# A fitted model's guesses for materials that may not exist (not simulated directly)

[ML-DFT (r2SCAN)] LaZrSc2 (space group P6_3/mmc), (0001) face: work function = 2.99 eV